Approximate values from a learned model for known or invented materials

ML-DFT (r2SCAN) predicts that the (11$\bar{2}$) facet of CdZn$_{3}$Zr$_{2}$K$_{4}$S$_{10}$ (space group Cm) has a surface energy of 0.41 J/m2.
ML-r²SCAN+rVV10 gives C$_{11}$H$_{9}$N$_{3}$ (space group P$\bar{1}$) (remark: without LO-TO splitting) a top optical phonon of 3266 cm-1.
ML-r²SCAN+rVV10 with HSE06 band edges predicts that a film of Ta$_{3}$N$_{5}$(001) (Cmcm) on AlAs(100) (F$\bar{4}$3m), lattice match 2 has a valence offset (film less substrate) of -1.39 eV.
ML-DFT (r2SCAN) predicts that RhLaTe (space group P3m1) has a plasma frequency of 1.64 eV.